Estimates for ideal, clean interfaces

When P-3m1 Ag2F(10-10) on I4/mcm TiSb2(101) is calculated with ML-r2SCAN+rVV10, the work per unit area to separate the interface into two free surfaces is 1.69 J/m².

We ran ML-r2SCAN+rVV10 on P63/mmc MoSe2(0001) on Fm-3m CaS(100) and found that its work per unit area to separate the interface into two free surfaces is 0.35 J/m².